# Approximate values from a learned model for known or invented materials

Calculations on an In0.8125Ga0.1875As/Al0.4375Ga0.5625As0.25Sb0.75 heterostructure on a (110) InAs substrate with ML-HSE06 + spin-orbit coupling (remark: this method failed a lab check) yield a conduction-band edge of Al0.4375Ga0.5625As0.25Sb0.75 above that of In0.8125Ga0.1875As of 1.1 eV.

With ML-RPBE, we obtain for Dy5Be4Zn6Ni5Ag(010) surface [Cmmm, no. 65] an adsorption energy of atomic nitrogen at the GGA-RPBE level of -1.2 eV.

With ML-PBE0, we obtain for Li5ScH2F6 [P4332, no. 212] an E_form of -2.6 eV per atom.

Calculations on zinc at an interstitial site in BaRaSb4O12 [Pnna, no. 52] (at the allowed chemical potentials that minimize its formation energy) with ML-r2SCAN with HSE06 band edges (remark: further charges may be stable) yield a defect formation energy with E_F halfway between the VBM and CBM of -0.7 eV.

With ML-HSE06 hybrid DFT, we obtain for Zr3Pt3As4 [I-43d, no. 220] an estimated VBM–CBM gap of 1.3 eV.

With ML-r2SCAN meta-GGA, we obtain for Rb2Li2CeS4 [R-3c, no. 167] an E_form of -1.7 eV per atom.

With an ML model of a dielectric-dependent hybrid + spin-orbit coupling, we obtain for β-In0.25Ga1.75O3/β-In0.5Ga1.5O3 on β-Al0.25Ga1.75O3(010) (remark: this method failed a lab check) a conduction-band edge of β-In0.5Ga1.5O3 above that of β-In0.25Ga1.75O3 of -0.3 eV.

With ML-r2SCAN meta-GGA, we obtain for Sc5In3 [P63/mcm] an E_form of -0.5 eV per atom.

With ML-r2SCAN on a learned potential's paths, we obtain for rhodium interstitial migration in Fe4Rh [I4/mmm, no. 139] (path: the easiest) an activation energy for migration of 0.4 eV.

With ML-HSE06 hybrid DFT, we obtain for a-GeSiSe (atomic ratio Ge:Si:Se = 22:24:54) (remark: a learned potential made the glass) an estimated band gap excluding tail states of 2.2 eV.

Calculations on C20H16F2Ge [Cc, no. 9] with ML-HSE06 hybrid DFT yield an estimated VBM–CBM gap of 4.3 eV.

Calculations on Mn2FeInC(113) surface [P4/mmm, no. 123] with ML-r2SCAN meta-GGA yield a vacuum work function of 4.3 eV.

Calculations on a LaGa0.75Sc0.25O3/CaZrO3 heterostructure on a (001) SrTiO3 substrate with an ML model of a dielectric-dependent hybrid + spin-orbit coupling (remark: this method failed a lab check) yield a valence-band edge of LaGa0.75Sc0.25O3 above that of CaZrO3 of 0.4 eV.

With ML-r2SCAN meta-GGA, we obtain for HfZrCr [P4/nmm, no. 129] an estimated VBM–CBM gap of 0.0 eV.

With ML-r2SCAN meta-GGA, we obtain for HfO(SeO3) [Pnma, no. 62] a static ε_r of 12.

Calculations on a neutral cesium vacancy defect in Cs3TeO3F3 [R3, no. 146] (Cs-rich chemical potentials) with ML-r2SCAN meta-GGA yield a formation energy of 5.2 eV.